Estimates, from a fitted model

For each compound: ML-estimated formation enthalpy [eV per atom]; ML-estimated Young's modulus E [GPa]; ML-estimated volume per atom [Å³]; ML-estimated Debye temperature θ_D [K]; ML-estimated heat conductivity [W/(m K)]
Mg<sub>2</sub>GeH<sub>2</sub>O<sub>5</sub> | -2.22 100 10.5 520 6.4
Sn<sub>5</sub>O<sub>2</sub>(VO<sub>4</sub>)<sub>2</sub> | -1.92 61 15.5 280 3.2
TbH<sub>0.1</sub>Cl<sub>0.9</sub>O | -3.36 110 16.6 320 2.3
Ta<sub>0.14</sub>W<sub>0.86</sub>Ge<sub>0.969</sub> | -0.09 330 15.3 420 13
LiSe<sub>2</sub> | -0.66 46 21 250 1.7
Mg2MoPO17 | -1.31 33 16.0 310 2.1
Ag6Zn8O11 | -1.12 71 13.7 270 3.5
Li<sub>17</sub>Pb<sub>4</sub> | -0.39 38 18.5 260 12
LiTmSe2 | -1.90 70 23 250 2.5
Cu<sub>4</sub>Pd<sub>3</sub> | -0.12 140 13.2 310 140
HfAl<sub>1.17</sub>Zn<sub>1.83</sub> | -0.42 180 16.5 380 46
In<sub>0.7409</sub>Al<sub>0.0151</sub>Pd<sub>0.924</sub>Au<sub>0.32</sub> | -0.54 100 17.2 210 32
MgPt | -0.80 150 15.4 300 170
NaSi<sub>2</sub>BO<sub>6</sub> | -2.94 130 11.0 660 3.3
Cs<sub>2</sub>RbLuCl<sub>6</sub> (Fm-3m) | -2.49 23 35 160 0.77
YbLuO3 | -3.84 200 13.3 390 4.2
BeMoO4 | -2.32 68 13.7 400 4.8
GdPd2 | -0.86 120 18.4 230 17
ZrPr2O5 | -3.79 170 15.1 410 2.6
Bi<sub>3</sub>Cl<sub>7</sub> | -0.96 27 27 150 0.65
Fe<sub>2</sub>GeO<sub>5</sub> | -1.77 180 11.1 540 6.9
Y3In11 | -0.44 56 25 190 43
Ho<sub>2</sub>PrCoO<sub>6</sub> | -3.21 190 12.5 410 2.0
Cs<sub>2</sub>SrIr<sub>2</sub>Ru<sub>6</sub>O<sub>18</sub> | -1.37 160 12.4 380 3.3
NaTe<sub>3</sub> | -0.39 24 33 150 1.0
Be<sub>12</sub>Ga | -0.02 280 8.7 1000 78
Lu(KTe)<sub>3</sub> | -1.34 22 39 140 0.9
RbScF<sub>4</sub> | -3.88 70 16.3 350 2.5
BiAs | -0.04 57 28 170 6.3
CsAuCl<sub>4</sub> | -1.09 13 31 110 0.69
Co<sub>2</sub>Eu<sub>1.88</sub>Ba<sub>0.12</sub>O<sub>5</sub> | -2.46 150 12.1 380 4.0
Ag<sub>1.59</sub>K<sub>0.4</sub>S | -0.43 35 22 180 0.39